Machine-learning estimates, not calculations

## monoclinic HfO2, complex of a single Ag atom replacing Hf and Lu at a site normally held by Hf at nearest-neighbour separation
ML-HSE06 results
remark: shallow levels aren't counted
-1/-2 ionization level above the VBM: 1.26 eV

## SiC, Sn interstitial, q = +1, 3C
ML-estimated r2SCAN results
activation energy for migration: 3.32 eV